# Estimates from a network trained on simulations (not calculations)

| Crystal | Symmetry | System | Theory | Remark | Defect formation energy at mid-gap [eV] |
|---|---|---|---|---|---|
| AlKSiO$_4$ | I-4 | Al-site Co (Co$_{\mathrm{Al}}$), at the allowed chemical potentials that minimize its formation energy | ML-r2SCAN with HSE06 band edges | further charges may be stable | 0.73 |
| BeHgS$_2$ | Pna2$_1$ | Be vacancy (V$_{\mathrm{Be}}$), at the allowed chemical potentials that minimize its formation energy | ML-r2SCAN with HSE06 band edges | further charges may be stable | 1.34 |